Output of a DFT surrogate for possibly hypothetical materials (not simulated directly).

ruthenium diboride (001) deposited on BaZrN$_{2}$(001) by ML-r²SCAN+rVV10 with HSE06 band edges (remark: this method failed a lab check) -> electron barrier height 0.20 eV
niobium-germanium(111) deposited on K$_{2}$HgO$_{2}$(101), fit 3 by ML-r²SCAN+rVV10 with HSE06 band edges (remark: this method failed a lab check) -> electron barrier height 0.61 eV
Im-3m W(110) on P42/mnm GeO2(100) by ML-r²SCAN+rVV10 with HSE06 band edges (remark: this method failed a lab check) -> electron barrier height 0.03 eV
iridium(100) deposited on Zn$_{2}$SnS$_{4}$(001) [Imma] [spinel (100)] by ML-r²SCAN+rVV10 with HSE06 band edges (remark: this method failed a lab check) -> electron barrier height 0.09 eV
niobium gallium carbide (0001) deposited on molybdenum diselenide (0001) by ML-r²SCAN+rVV10 with HSE06 band edges (remark: this method failed a lab check) -> electron barrier height 0.57 eV
P-6m2 MoP(10-10) on P63/mmc Al5C3N(0001) by ML-r²SCAN+rVV10 with HSE06 band edges (remark: this method failed a lab check) -> electron barrier height 1.29 eV
Bi$_{3}$Se$_{4}$(0001) deposited on cadmium chloride (0001) by ML-r²SCAN+rVV10 with HSE06 band edges (remark: this method failed a lab check) -> electron barrier height 0.83 eV
ruthenium aluminide (100) deposited on Si$_{3}$Ge(112) [diamond structure (110)] by ML-r²SCAN+rVV10 with HSE06 band edges (remark: this method failed a lab check) -> electron barrier height 0.44 eV
SrNb$_{4}$O$_{6}$(001) deposited on zirconium(IV) nitride (101) by ML-r²SCAN+rVV10 with HSE06 band edges (remark: this method failed a lab check) -> electron barrier height 0.29 eV
ScRh$_{3}$(100) deposited on indium germanate (010) by ML-r²SCAN+rVV10 with HSE06 band edges (remark: this method failed a lab check) -> electron barrier height 0.03 eV
zirconium monosulfide (001) deposited on yttrium borate (100) by ML-r²SCAN+rVV10 with HSE06 band edges (remark: this method failed a lab check) -> electron barrier height 2.81 eV
platinum(100) deposited on sodium telluride (111) by ML-r²SCAN+rVV10 with HSE06 band edges (remark: this method failed a lab check) -> electron barrier height 0.40 eV
niobium tetratelluride (100) deposited on strontium sulfide (100) by ML-r²SCAN+rVV10 with HSE06 band edges (remark: this method failed a lab check) -> electron barrier height 2.73 eV
palladium(111) deposited on beryllium silicon nitride (010), fit 3 by ML-r²SCAN+rVV10 with HSE06 band edges (remark: this method failed a lab check) -> electron barrier height 3.93 eV
actinium dihydride (111) deposited on cuprous oxide (110) by ML-r²SCAN+rVV10 with HSE06 band edges (remark: this method failed a lab check) -> electron barrier height 0.40 eV
HfRu(100) deposited on BaZrN$_{2}$(001) by ML-r²SCAN+rVV10 with HSE06 band edges (remark: this method failed a lab check) -> electron barrier height 0.10 eV